# ML estimates

[ML-r2SCAN] Ta3Sb (space group Pm-3n), neutral Ta vacancy, Ta-rich: defect formation energy = 2.37 eV
[ML-r2SCAN+rVV10] YZr2I3N (space group No. 119): shear modulus = 23.4 GPa
[ML-HSE06 + SOC] In0.125Al0.3125Ga0.5625As/ZnTe0.375Se0.625, pseudomorphic on AlP(001) (remark: this method failed a lab check): electron barrier from the first layer into the second = 0.02 eV
[ML-r2SCAN] Ti2Co6B (space group No. 225), (311) face: work function = 4.37 eV
[ML-r2SCAN] CoAs on GaN(000-1): interface energy = 1.64 J/m²
[ML-r2SCAN+rVV10] CsTlMnBr6 (space group No. 149): hole mass = 8.7 m_e
[ML-PBEsol] Sc2InTe (space group Pbcm), (110) surface: work function = 3.70 eV
[ML-r2SCAN] Bi3ErO (space group No. 74): energy of formation = -1.22 eV per atom